These calculated values have been blurred a little, so none is exact

compound  space group  case  method  result
4H-SiC  -  phosphorus substituting for silicon next to phosphorus replacing a silicon atom  approximate HSE06  +1/0 ionization level above the VBM 2.86 eV
beta-Si3N4  P63/m  Mg_Si-Si_N pair  approximate HSE06  transition level for +3/+1 relative to the VBM 1.91 eV